| Formula | Space group | Method | Hole mass [m_e] |
|---|---|---|---|
| Li2TeI6 | R-3 | ML-r²SCAN+rVV10 | 1.80 |
| hexagonal MoCs6P4 | P63mc | ML-r²SCAN+rVV10 | 1.67 |
| LaTiSbO6 | P2/m | ML-r2SCAN | 4.0 |
| trigonal Al2K2Sb2O9 | P-3c1 | ML-r2SCAN | 4.5 |
| C17H12S4 | Cm | ML-r²SCAN+rVV10 | 6.2 |
| monoclinic Bi2SrF8 | C2/m | ML-r2SCAN | 1.98 |
| BaMg2As2 | P-3m1 | ML-r²SCAN+rVV10 | 0.62 |
| Ni37Ir2O40 | P-1 | ML-r²SCAN+U | 6.3 |